Machine-learning estimates, not calculations

| crystal | space group | system | method | remark | result |
|---|---|---|---|---|---|
| monoclinic HfO2 | P2_1/c | F–Se defect pair (FO–SeO) | surrogate DFT-HSE06 | - | binding energy (positive if they attract) (F_O(+1) + Se_O(+2) → F_O–Se_O(+3)) -0.13 eV |
| HfSiO4 | I41/amd | In on Si's site next to Y on Si's site | ML-predicted DFT-HSE06 | shallow levels aren't counted | transition level above valence band (+2/+1) 0.29 eV |
| monoclinic ZrO2 | P2_1/c | Mo–Cr defect pair (Mo_Zr–Cr_i) | ML-estimated DFT-HSE06 | shallow levels aren't counted | transition level above valence band (+5/+4) 1.39 eV |
| C | Fd-3m | Bi–H defect pair (Bi_C–H_i) | ML-estimated DFT-HSE06 | shallow levels aren't counted | transition level above valence band (-1/-2) 5.15 eV |
| α-quartz SiO2 | P3_221 | C–N defect pair (C_i–N_i) | ML-DFT-HSE06 | shallow levels aren't counted | transition level below conduction band (-1/-3) 0.68 eV |
| SiC | P63mc | vanadium migration by the interstitial mechanism, 4H, charge 0 | ML-predicted DFT-r2SCAN | - | migration barrier 2.81 eV |
| monoclinic Ga2O3 | - | As–Si defect pair (AsGa–SiGa) | ML-DFT-HSE06 | - | binding energy (positive if they attract) (As_Ga(+2) + Si_Ga(+1) → As_Ga–Si_Ga(+3)) -0.57 eV |
| bixbyite In2O3 | Ia-3 | Cd–Sn defect pair (CdIn–SnIn) | ML-DFT-HSE06 | shallow levels aren't counted | transition level above valence band (+1/0) 0.44 eV |
| ordered crystalline InGaZnO4 | P2/m | As_i migration, singly negative | ML-estimated DFT-r2SCAN | - | migration barrier 0.73 eV |
| zinc-blende BAs | F-43m | H_i migration, singly negative | ML-DFT-HSE06 | - | migration barrier 1.12 eV |
| Si | - | As_i migration, triply positive | estimated DFT-HSE06 | - | migration barrier 1.34 eV |
| wurtzite GaN | P63mc | Hf on Ga's site next to a vacancy of Ga | estimated DFT-HSE06 | - | binding energy (positive if they attract) (Fermi level at the conduction band's bottom) 1.88 eV |